Predictions of a model fitted to DFT for known or invented materials.

compound; space group; theory; bulk modulus [GPa]
C12H13N3S; P-1; ML-r2SCAN+rVV10; 12.1